Estimates, from a fitted model

For each compound: ML-estimated average volume per atom [Å³ per atom]; ML-estimated enthalpy of formation ΔH_f [eV atom⁻¹]
TiNbP: 15.2 -1.07
Mg0.94Cd0.06SnP2: 25 -0.41
Ag0.99Pt0.01: 17.0 0.00
FeBr: 22 -0.57
Se3N2O14: 14.5 -0.44
PbTi0.9Hf0.1O3: 13.0 -2.54
CuSn(BO3)2: 9.7 -2.09
Pr3Co5O12: 11.5 -2.26
Hg2H18S3I7Y9: 18.8 -1.02
Eu0.32Pr3.68In21Pd10: 21 -0.62
KZn4As3: 22 -0.37
Ti3Hg0.6Rh0.4 [Pm-3n]: 16.8 -0.29
NdSb2ClO4: 16.5 -2.23
LuCa4Al3O10: 12.9 -3.47
Sr2YBiO6: 14.8 -2.72
Zr2SnAs2Se8O2F12: 20 -1.92
Li5FeS4: 16.8 -1.30
GePNO2F2: 14.3 -2.02
Na2Bi2B2TeO10: 12.8 -1.84
CaCu3O4: 11.3 -1.40
Na3Cs3Fe2Cl12: 28 -1.81
RbCoO2 [Cmcm]: 16.4 -1.48
Tb4MgOs: 27 -0.23
Li1.22Co0.78OHSe: 13.5 -1.16